## CsFeCoBi₂ [Pbca, orthorhombic]
ML-r²SCAN+rVV10 results
modulus of rigidity: 13 GPa

## Cs₃TeO₄I [P3m1, trigonal], temperature: 300
ML-r²SCAN+rVV10 results
isotope-pure κph at T = 300 K, averaged over directions (BTE, r2SCAN): 0.5 W m-1 K-1

## Ta₃Os₃Cd [Pbcm, orthorhombic]
ML-r²SCAN results
estimated Eg: 0.0 eV

## Ca₂CuF₆ [Cmce, orthorhombic]
ML-r²SCAN and HSE06 results
εs: 7